Machine-learning estimates, not calculations

At the ML-estimated HSE06 level, the As_O-Sc_Hf pair in baddeleyite-type HfO2 shows a defect-pair binding energy for As_O(+5) + Sc_Hf(-1) → As_O–Sc_Hf(+4) of 1.86 eV. At the surrogate r2SCAN level, F migration by the interstitial mechanism in TiO2 in P42/mnm (rutile, charge +1) shows an activation energy for migration of 1.53 eV. At the estimated HSE06 level, the +1 state of Si-site Fe with an adjacent Si vacancy in 4H-SiC shows a migration barrier of 5.35 eV. At the ML-estimated r2SCAN level, vacancy-assisted P on O sites (with V_O), q = +1 in Al2O3 (θ-phase) shows an activation energy for migration of 2.77 eV.